# Approximate values from a learned model for real and hypothetical materials (not calculations)

Q: What does ML-r2SCAN meta-GGA give for GaNi on top of a-HfSiO4 (remark: a learned potential made the glass)?
A: The unrelaxed work of separation is 0.41 J/m².

Task: estimate the ML-r2SCAN meta-GGA result for Ta3Pd on top of a-ZrO2, with 7 interfacial O atoms per nm² (remark: a learned potential made the glass).
Answer: unrelaxed work of separation 3.07 J/m²

Task: estimate the ML-r2SCAN meta-GGA result for NaPt on top of a-ZrO2 (remark: a learned potential made the glass).
Answer: unrelaxed work of separation 1.74 J/m²

Task: estimate the ML-r2SCAN meta-GGA result for Pb3W on top of a-HfO2 (remark: a learned potential made the glass).
Answer: unrelaxed work of separation 0.30 J/m²

Task: estimate the ML-r2SCAN meta-GGA result for crystalline Ir3Os on amorphous Al2O3 (remark: a learned potential made the glass).
Answer: unrelaxed work of separation 1.31 J/m²

Q: What does ML-r2SCAN meta-GGA give for crystalline NbTc on amorphous Al2O3 (remark: a learned potential made the glass)?
A: The unrelaxed work of separation is 2.64 J/m².

Task: estimate the ML-r2SCAN meta-GGA result for crystalline Ir3MoC4 on top of a-Al2O3 (remark: a learned potential made the glass).
Answer: unrelaxed work of separation 1.30 J/m²

Q: What does ML-r2SCAN meta-GGA give for Hf3Sc on top of a-HfO2 (remark: a learned potential made the glass)?
A: The unrelaxed work of separation is 3.93 J/m².